Rough figures, taken from calculations and perturbed at random

Calculations on the complex formed by Mg substituting for Ti and F substituting for O in rutile titania (P4_2/mnm) with approximate HSE (remark: sensitive to the host's soft mode; the host may rearrange around F_O–Mg_Ti(+1)) yield an E_bind for Fermi level at the host's own trapped hole's level (positive = bound) of 0.4 eV. Calculations on N migration by the vacancy mechanism in WS2 (P63/mmc) (bulk 2H, on S's site, paired with a vacancy of S, charge +1) with approximate r²SCAN yield a (0 0 1) in-plane migration barrier of 3.46 eV. With approximate HSE, we obtain for Cr diffusing interstitially in diamond-cubic carbon (Fd-3m) (q = 0) (remark: At the highest saddle the closed shell isn't the lowest electronic state) a migration barrier in all three dimensions of 2.55 eV. With approximate HSE, we obtain for Si diffusing interstitially in ordered zinc-blende InGaAs2 (P-4m2) (q = +2) a (0 0 1) in-plane migration barrier of 0.83 eV. Calculations on the complex formed by Zr substituting for In and Zr substituting for In in cubic indium sesquioxide with approximate HSE yield an E_bind for Fermi level at the host's own trapped hole's level (positive = bound) of -0.59 eV. Calculations on the complex formed by Ga substituting for Si and Al substituting for Si in alpha-quartz silicon dioxide with approximate HSE yield an E_bind for Al_Si^{×} + Ga_Si^{×} ⇌ (Al_Si–Ga_Si)^{×} (positive = bound) of 0.71 eV. Calculations on W diffusing interstitially in rutile germanium oxide (P4_2/mnm) (q = +3, unpaired electrons: 1) with approximate r²SCAN yield a barrier to migration in the [0 0 1] direction of 2.41 eV. With approximate HSE, we obtain for the complex formed by a vacancy on the O sublattice and Sc substituting for Ce in fluorite cerium(IV) oxide an E_bind for Sc_Ce^{×} + V_O^{••} ⇌ (Sc_Ce–V_O)^{••} (positive = bound) of 0.38 eV.